Compound	Space group	Method	Remark	Result
PdTa electrode on amorphous ZrO2, with 2 interfacial O atoms per nm²	-	ML-r²SCAN	a learned potential made the glass; this method failed a lab check	effective work function 4.05 eV
GaAs/Zn0.9375Cd0.0625Te heterojunction, (001) orientation, at the in-plane lattice constant of InP	-	ML-HSE06 + spin-orbit coupling	this method failed a lab check	hole barrier from the first layer into the second 0.04 eV
AgMg(110) on Ti-ended CaTiO3(010)	-	ML-r2SCAN+rVV10 with HSE06 band edges	-	electron barrier 0.19 eV
MgW2O6	P21/c	ML-DD-RSH-CAM	-	predicted band gap 1.22 eV